Within ML-DFT-r2SCAN, the (0001) face of Sr2CdH6 in P-3m1, No. 164 (from the bulk band edges) is found to have a valence band maximum below the vacuum level of 3.69 eV.

Within ML-r²SCAN+rVV10, BaLaPb2S6 in P21/c is found to have an electron effective mass of 0.84 m₀.

Within an ML model of the study of adsorption in HSE06 (starting from r²SCAN's structures), the (100) face of SrGa2O4 in Pnma, No. 62 is found to have a F adsorption energy (HSE06) of 0.30 eV.

Within ML-DFT-r2SCAN, C8H5LiO4 in P2_1/c, No. 14 is found to have an estimated Eg of 2.83 eV.

Within ML-DFT-r2SCAN, Ca2WO5 in C2, No. 5 is found to have a ΔEf of -2.94 eV per atom.

Within ML-r²SCAN+rVV10, the monolayer SnSe2/Ag(111) interface is found to have a Wad (unrelaxed) of 1.04 J m-2.

a-Ti–Al–Zr–O (27.3 at.% Ti, 4.4 at.% Al, 2.4 at.% Zr and 65.9 at.% O) was studied in ML-r²SCAN with HSE06's shift (remark: a learned potential made the glass; this method failed a lab check), where its estimated Eg (Tauc) equals 4.06 eV.

Within ML-r²SCAN with HSE06 band edges, a barium self-interstitial in Ba2ZnN2 in I4/mmm, No. 139 (remark: further charges may be stable) is found to have a (+/0) CTL above the VBM of 1.25 eV.

the shcherbinaite-structured V2O5(001)–Pb(111) interface was studied in ML-r²SCAN+rVV10 (remark: this method failed a lab check), where its interfacial work of separation equals 0.70 J m-2.

Within ML-r²SCAN with HSE06 band edges, the GaN(0001)/Y5Si3 interface (remark: this method failed a lab check) is found to have an n-type Schottky barrier of 0.52 eV.

A neutral lanthanum vacancy in La5Pd4S in Immm, No. 71 (under lanthanum-rich conditions) was studied in ML-DFT-r2SCAN, where its defect formation enthalpy ΔHf equals 2.21 eV.

The (001) face of RhPtZn2 in P4/mmm, No. 123 was studied in ML-DFT-r2SCAN, where its electron work function equals 4.24 eV.